Throughout this document, values are a machine-learned model's estimates of what the named functional would produce, not calculations or measurements. Some random noise has been added.

For the interstitial trapping energy (energy before capture minus energy after, neutral charge states throughout) of a vacancy decorated with four Be on adjacent substitutional sites in diamond-cubic Ge (Fd-3m) after capturing zinc at an interstitial site, ML-estimated HSE06 yields 2.58 eV.
With ML-estimated HSE06, the interstitial binding energy (relative to the existing neutral cluster and a distant neutral interstitial, positive if bound) for the defect in diamond cubic Si (Fd-3m) made by adding a single gold interstitial to the dopant-decorated vacancy N3V is 3.72 eV.
Estimated binding energy of the complex (positive = bound) for neutral defects for a zinc substitutional complexed with the tungsten interstitial in Si-I (ML-estimated HSE06): about 1.8 eV.
Our ML-estimated HSE06 estimate of the binding energy Eb (neutral pair from neutral constituents, energy released on pairing) for iron replacing germanium next to calcium replacing germanium in zinc-blende SiGe (ordered alloy phase) is 0.90 eV.
The neutral-pair binding energy (positive when the pair is more stable than its separate neutral parts) that ML-estimated HSE06 assigns to rhenium at a site normally held by Mo as a nearest neighbour of the Cl_Se substitutional defect in single-layer MoSe2 is about 1.1 eV.
The relaxed interfacial work of separation for a layer of NiAl(110) on a substrate of VC(001) (rock salt type) with nitrogen at an areal density of 10.4 nm^-2 sandwiched between them (remark: not checked against measurements), according to ML-estimated r2SCAN, is about 0.9 J m⁻².
ML-estimated HSE06 | a defect pair of a Br atom occupying an O lattice site and a C interstitial defect (Br_O–Cᵢ) in quartz (SiO₂) (No. 154) | binding energy (positive if they attract) (between neutral defects) | 1.7 eV
At the ML-estimated r2SCAN level, the interface segregation energy (referenced to the dopant inside the semiconductor, negative if the best interface site attracts it) for nitrogen at a site normally held by Ge in the interfacial region of ZrVSi/Ge(110) (remark: an idealized interface) is -4.6 eV.
Result for the Ru(0001)/B-terminated VB2(0001) (aluminium diboride type) stack with an amount of hydrogen equivalent to 0.11 ML between the layers (remark: this method has passed no lab check, and failed one on pairs that react), ML-estimated r2SCAN+rVV10 level, work of separation: about 4.3 J m⁻².
The ML-estimated HSE06 value of the E_bind (> 0 is attractive) for neutral defects for the H_i–Sn_Al complex in wurtzite AlN (P63mc, hexagonal) is 1.17 eV.
Density functional theory with ML-estimated HSE06 puts the association energy (neutral defects, energy cost of separating the pair) for a P atom occupying a Te lattice site next to a Br atom occupying a Te lattice site in TeZn (F-43m) at about 1.6 eV.
We report the ML-estimated r2SCAN segregation energy (energy change on moving the dopant from inside the semiconductor to its most stable interface site) for interstitial boron located at the SiGe(001)/TiPdGe (relaxed from COD 8102974) boundary (remark: an idealized interface) as -2.6 eV.
Using ML-estimated HSE06, we find that the full dissociation energy (cost of separating the cluster into a vacancy and individual dopants, all neutral) for a dopant-vacancy complex of composition Mg2BeV in Si is about 5.54 eV.
The short answer is that the ML-estimated r2SCAN interfacial dopant segregation energy for a substitutional bismuth atom at the plane of contact between CaAg and Ge(001) (remark: an idealized interface) is -1.70 eV.
For a system consisting of the hydrogen-lithium pair (H_O–Liᵢ) in cubic Sc₂O₃ (#206), the ML-estimated HSE06 complex binding energy (neutral defects, energy released on pairing) is 2.2 eV.
The short answer is that the ML-estimated HSE06 binding energy E_b (positive if bound) for neutral defects for F incorporated on the Se sublattice adjacent to Au incorporated on the Zn sublattice in cubic ZnSe is about 2.77 eV.
Using ML-estimated HSE06, we find that the Eb (neutral pair from neutral constituents, energy cost of separating the pair) for a Zr-vacancy complex (V(C)–Zr(C)) in carbon (Fd3̄m) is 8.2 eV.
With the ML-estimated HSE06 functional, the pair binding energy for neutral defects (positive if bound) for the Nb-Sc pair (Nbᵢ–Scᵢ) in monoclinic HfO₂ works out to 0.09 eV.
